- tetragonal Ag6Cd2MgTe3Cl24 (I4/m, no. 87): ML-hybrid DFT (HSE06) estimated VBM–CBM gap 3.10 eV
- orthorhombic ZnBaSe2 (Pca21, no. 29): ML-DD-r²SCANH with spin-orbit coupling estimated VBM–CBM gap 2.92 eV
- monoclinic Ta2Hf2O9 (C2/c, no. 15): ML-hybrid DFT (HSE06) estimated VBM–CBM gap 5.17 eV
- tetragonal GaBaGeH (P4/nmm, no. 129): ML-hybrid DFT (HSE06) estimated VBM–CBM gap 0.00 eV
- rhombohedral Bi2Ga2ZnAs2 (R-3m, no. 166): ML-hybrid DFT (HSE06) estimated VBM–CBM gap 0.00 eV
- monoclinic TlNaK2Cl6 (P21/c, no. 14): ML-hybrid DFT (HSE06) estimated VBM–CBM gap 3.73 eV
- monoclinic MoCrY7P7O34 (P21/c, no. 14): ML-DD-r²SCANH estimated VBM–CBM gap 4.10 eV
- orthorhombic CdLi2GeO4 (Pmn21, no. 31): ML-DD-r²SCANH with spin-orbit coupling estimated VBM–CBM gap 5.67 eV